Approximate values: calculated results with some random noise added.

For the valence band offset ΔEv (positive if lower in Si0.09375Ge0.90625) for the junction between ZnSe0.75Te0.25 and Si0.09375Ge0.90625, strained to Ge (110), the approximate HSE06 with spin–orbit coupling value is -1.17 eV.
Estimated p-type SBH for tantalum disilicide (10-10) deposited on ruthenium ditelluride (110) (remark: this method failed a lab check: a barrier's change between two metals on one substrate) (approximate r2SCAN+rVV10 with HSE06 band edges): 0.54 eV.
For a complex of Zr-site Mg and O-site C in baddeleyite (zirconia), the approximate r²SCAN energy of the lowest-lying structure found with net charge -4 and pair distance 4.05 Å, referenced to the closest pair is -0.78 eV.
Going by approximate HSE06, the (-/2-) level's depth below the conduction band minimum for an oxygen divacancy in monoclinic zirconia should be about -0.15 eV.
For a system consisting of a vacancy of Ga next to a vacancy of P in zinc-blende GaP (F-43m) (remark: v_Ga can rearrange into a lower defect; v_P can rearrange into a lower defect), the approximate r²SCAN binding energy (v_Ga (q = 0) + v_P (q = +2) → (v_Ga–v_P) (q = +2), energy cost of separating the pair) is 1.69 eV.
The approximate HSE06 functional places the (2+/+) level relative to the valence band maximum for a complex of the N self-interstitial and Al-site Sc in w-aluminum nitride at about 0.6 eV.
The approximate r²SCAN number for the binding energy (Na_Zn (q = -1) + v_Zn (q = -2) → (Na_Zn–v_Zn) (q = -3), energy cost of separating the pair) of a complex of a missing Zn atom and Zn-site Na in zinc-blende ZnS (F-43m) (remark: Na_Zn–v_Zn can rearrange into a lower defect) is about -0.49 eV.
The approximate HSE06 prediction for the (0/-) level's depth below the conduction band minimum of a complex of Hf-site Ti and O-site F in hafnium oxide (Pca2_1) is about 0.38 eV.
With approximate HSE06 (Ansatz, unrelaxed, k points: 2, spin orbit: False), the segregation energy relative to the bulk for the tin impurity occupying silicon site 1 in plane 2, surrounded by 4 Si, at an amorphous Mo0.33Si0.67 contact on silicon (sample 2) is -0.04 eV.
For reference, the approximate r2SCAN+rVV10 with HSE06 band edges valence band offset ΔEv (positive if lower in ScOBr) for the 2D heterostructure scandium oxybromide/PtSTe (remark: this method failed a lab check: barrier for holes) is about 3.3 eV.
Q: What is the approximate r²SCAN ΔG_seg (bulk → GB) for Ca in the Ti matrix (T = 500 K)? A: -0.3 eV.
Within approximate r²SCAN, the E(solute at interface) − E(solute in bulk InP) for F_i at the In0.5Ga0.5As/InP(001) heterointerface (1.43·10¹⁴ at./cm²) comes to -0.23 eV.
The table lists the approximate r²SCAN migration energy (Em) for three-dimensional transport for Be_i diffusion in diamond-cubic carbon (q=+2) as about 1.9 eV.
With the approximate r2SCAN+rVV10 with HSE06 band edges functional, the valence band offset ΔEv (positive if lower in InSe) for the 2D heterostructure indium monoselenide/zirconium nitride iodide (remark: this method failed a lab check: barrier for holes) works out to about 1.04 eV.
